# Neural-network predictions for real and hypothetical materials (not calculations)

[ML-r2SCAN+rVV10 shifted to the HSE06 gap] ZnInGaOS3 (No. 1): double refraction for 589 nm light = 0.101
[ML-r2SCAN+rVV10 shifted to the HSE06 gap] C17H10ReNO3 (P-1): double refraction for 589 nm light = 0.38